Calculated results with some random noise added

approximate HSE06 gives interstitial O with the B-on-Si substitution as its nearest neighbour in 4H-SiC (remark: B_Si–O_i can rearrange into a lower defect) a defect-pair binding energy for B_Si(-1) + O_i(0) → B_Si–O_i(-1) of 1.55 eV.
approximate HSE06 gives the nearest-neighbour configuration of one Sn atom in place of a host Ga atom and one Be atom in place of a host Ga atom in wurtzite GaN a complex binding energy, Be_Ga(-1) + Sn_Ga(+1) → Be_Ga–Sn_Ga(0) of -0.25 eV.
approximate HSE06 gives a H interstitial beside Ge on the La site in hexagonal La2O3 (remark: the host may rearrange around Ge_La–H_i(0)) a complex binding energy, Ge_La(+1) + H_i(-1) → Ge_La–H_i(0) of 0.94 eV.
approximate HSE06 gives the Mg_Al-H_i complex in wurtzite AlN a reaction energy gain for Mg_Al(-1) + H_i(-1) → Mg_Al–H_i(-2) of -0.86 eV.
approximate HSE06 gives substitutional W on the Hf site immediately neighbouring substitutional Zr on the Hf site in monoclinic HfO2 (P21/c) (remark: some electrons of W_Hf–Zr_Hf(-3) may be the host's own; some electrons of W_Hf(-3) may be the host's own) an energy gain upon W_Hf(-3) + Zr_Hf(0) → W_Hf–Zr_Hf(-3) of 0.27 eV.
approximate HSE06 predicts that the first-neighbour pair formed by Se occupying one Si site and Sb occupying one Si site in diamond cubic Si has a binding energy of the complex formed via Sb_Si(+1) + Se_Si(+1) → Sb_Si–Se_Si(+2) of -0.04 eV.
approximate HSE06 predicts that substitutional Hf on the Si site in the first coordination shell of B on the Si sublattice in β-Si3N4 (P63/m) (remark: some electrons of B_Si–Hf_Si(-3) may be the host's own; some electrons of Hf_Si(-2) may be the host's own) has a binding energy for B_Si(-1) + Hf_Si(-2) → B_Si–Hf_Si(-3) of -0.39 eV.
approximate HSE06 gives the nearest-neighbour pair of Ti on the Mo sublattice and one Cl atom in place of a host S atom in 2H-MoS2 a binding energy, neutral complex from neutral partners of 1.91 eV.
approximate HSE06 predicts that the nearest-neighbour pair of substitutional Ga on the Al site and substitutional La on the Al site in alpha-Al2O3 (remark: some electrons of Ga_Al(-2) may be the host's own) has a binding energy (positive if they attract) (Fermi level at the conduction band's bottom) of 0.42 eV.